Approximate values from a learned model for known or invented materials (not first-principles results)

amorphous Al-La-B-O-N (cation ratio Al:La:B = 54:37:9, N/(N+O) = 0.38)
functional: ML-r2SCAN+rVV10
remark: a learned potential made the glass
Young's modulus E: 104 GPa

amorphous titanium zirconium oxide (Zr/(Ti+Zr) = 0.26)
functional: ML-r2SCAN+rVV10
remark: a learned potential made the glass
Young's modulus E: 129 GPa

amorphous Hf0.52Al0.27Sr0.21Ox
functional: ML-r2SCAN+rVV10
remark: a learned potential made the glass
Young's modulus E: 115 GPa

amorphous Ge–As–Te–Se (42 at.% Ge, 22 at.% As, 6 at.% Te and 30 at.% Se)
functional: ML-r2SCAN+rVV10
remark: a learned potential made the glass
Young's modulus E: 33.5 GPa

amorphous Zr50Al30Ta20 oxide
functional: ML-r2SCAN+rVV10
remark: a learned potential made the glass
Young's modulus E: 133 GPa

amorphous Al-Sc-Y-O-N (cation ratio Al:Sc:Y = 57:33:10, N/(N+O) = 0.51)
functional: ML-r2SCAN+rVV10
remark: a learned potential made the glass
Young's modulus E: 158 GPa

amorphous Hf-Al-La-O-N (cation ratio Hf:Al:La = 77:14:9, N/(N+O) = 0.24)
functional: ML-r2SCAN+rVV10
remark: a learned potential made the glass
Young's modulus E: 148 GPa

amorphous La0.58Ta0.23Ti0.1Ga0.09Ox
functional: ML-r2SCAN+rVV10
remark: a learned potential made the glass
Young's modulus E: 88 GPa

amorphous Ge3Sn68Si29
functional: ML-r2SCAN+rVV10
remark: a learned potential made the glass
Young's modulus E: 58 GPa

amorphous Y–P (14 at.% Y and 86 at.% P)
functional: ML-DFT (r2SCAN)
remark: a learned potential made the glass; the modulus is about 15% above a fully relaxed glass's
Young's modulus E: 54 GPa

amorphous Si-Ca-Zr-O-N (cation ratio Si:Ca:Zr = 77:19:4, N/(N+O) = 0.1)
functional: ML-r2SCAN+rVV10
remark: a learned potential made the glass
Young's modulus E: 79 GPa

amorphous Si0.45Zn0.28P0.27Ox
functional: ML-r2SCAN+rVV10
remark: a learned potential made the glass
Young's modulus E: 56 GPa